# Machine-learning estimates for real and hypothetical materials (not calculations)

ML-r²SCAN+rVV10 run on Na2MnHf2Se6 (C2/m) finished: estimated band gap with spin-orbit coupling = 1.1 eV
ML-r2SCAN run on SrCoPtSn₂ (I4̄m2) finished: absorption of a small sphere in water (700 to 1350 nm) = 6.9 μm²/μm³